# Neural-network predictions for materials that may not exist (not simulated directly)

NbAu3 (I4/mmm)
functional: ML-r2SCAN
predicted band gap: 0.0 eV

Cu2Ti5O11 (P-1)
functional: ML-r2SCAN
hole mass: 8 m_e

monolayer MoSSe (Se side down) on CoSi2(110)
functional: ML-r2SCAN+rVV10
unrelaxed work of separation: 0.6 J/m²

Sc2SeS2 (Immm), F replacing S (FS)
functional: ML-r2SCAN with HSE06 band edges
remark: further charges may be stable
transition level above valence band (+1/0): 2.1 eV

BiPtO4 (010) surface (C2/c)
functional: ML-RPBE
adsorption energy of Cl by RPBE: 0.4 eV

C15H11AgCl3Nb5O3 (P-1)
functional: ML-r2SCAN+rVV10
predicted band gap: 1.2 eV

InxAl1−xAs (x = 0.75)–AlAs1−xSbx (x = 0.8125) heterointerface, coherently strained to (001)-oriented InP
functional: ML-HSE06 + spin-orbit coupling
remark: this method failed a lab check
electron barrier from the first layer into the second: 0.7 eV

Fm-3m ScAs(100) on Fd-3m Si(111)
functional: ML-r2SCAN+rVV10 with HSE06 band edges
remark: this method failed a lab check
electron barrier: 0.5 eV

Sr5Ca10CoRh (Imm2)
functional: ML-r2SCAN
resistivity at 300 K: 40 μΩ cm

Ti2W8Mn5 (111) surface (P42/mnm)
functional: ML-r2SCAN
work function: 4.2 eV

amorphous Al2O3 with a MnRu overlayer
functional: ML-r2SCAN
remark: a learned potential made the glass
unrelaxed work of separation: 1.6 J/m²

In8W7Se15S7 (P-3)
functional: ML-r2SCAN+rVV10
shear modulus: 19 GPa